Estimates from a network trained on simulations for known or invented materials

Calculations on amorphous Al<sub>24</sub>Si<sub>16</sub>O<sub>44.5</sub>N<sub>15.6</sub> with ML-DFT (r2SCAN) (remark: a learned potential made the glass) yield a static dielectric constant of 8.

Calculations on the 6H-SiC(000-1)/ZrCr<sub>2</sub> interface with ML-DFT (r2SCAN) yield an interface energy of 0.5 J/m².